Estimates, from a fitted model

For each compound: ML-estimated bulk modulus [GPa]; ML-estimated Debye temperature [K]; ML-estimated thermal conductivity κ [W/(m K)]
CuFeP is 142 410 4.80
CuGeLi2O4 is 86 500 4.88
In3Se4 is 39.4 180 3.66
GeO4Te is 40.0 300 2.67
TiZrInN is 158 430 19.4
Cr2GeO4 is 133 500 3.61
cesium copper iron selenide Cs0.05Cu0.95Fe4Se is 101 300 8.8
MnTl4S3 (Cc) is 23.5 120 0.67
KNO6Tm2 is 91 350 1.83
BPd is 209 370 39.5
K24Ge136 is 54 270 8.8
Cs2WO4 is 22.3 150 1.13
NiPb4 intermetallic is 47.8 130 16.3
nickel sulfide Ni3S5 is 92 400 6.2
cerium neodymium oxide Ce0.9Nd0.1O1.925 is 196 450 8.0
thulium zirconium oxide Tm2Zr2O7 is 169 510 1.88
niobium vanadium telluride Nb3V4Te8 is 59 220 2.40
Al2CsBr5O is 11.1 140 0.56
aluminum iron oxide Al3Fe5O12 is 194 680 9.2
BaC2CrO6 is 66 370 2.73
BaMgNi(PO4)2 is 75 470 3.06
Bi3H4SF11 is 34.0 230 0.66
CrI3O9 (No. 173) is 41.8 270 1.68
La2CoTeS6 is 58 270 1.06
CaN7Si4Y is 185 750 5.6
ytterbium aluminum copper oxide Yb2Al8Cu3O18 is 188 620 5.8
indium molybdenum oxide In2MoO6 is 164 440 6.2
In0.7654C0.0666Pd0.856Au0.312 is 124 200 27.1
aluminum boride AlB4 is 185 950 114
Mg(BrO3)2 is 21.3 280 2.19
filled skutterudite Co4KSb12 is 87 280 3.33
InFe intermetallic is 84 280 9.9